Learned estimates of DFT results for possibly hypothetical materials (not first-principles results).

When monoclinic Pd2Co2Hf3Ge4 (Pm, no. 6) is calculated with ML-r²SCAN, the g(E_F) is 0.292 per eV per atom. When Ti2MoV (P4/mmm) is calculated with ML-r²SCAN, the average interband contribution to Im(ε) in the 800–2500 nm range is 44.6.